## Ag2Cr3O10 (space group C2/m)
ML-HSE06 hybrid DFT results
estimated min. direct gap (incl. SOC): 2.12 eV

## Y3Zn2Sb3O14 (space group R-3m)
ML-HSE06 hybrid DFT results
estimated min. direct gap (incl. SOC): 4.22 eV